1. Pr3BiO6 (R-3), neutral Bi vacancy, Bi-rich: ML-r²SCAN formation energy 3.5 eV
2. Sr2YAgS4 (P2/m), neutral Ag vacancy, Ag-rich: ML-r²SCAN+rVV10 formation energy 0.6 eV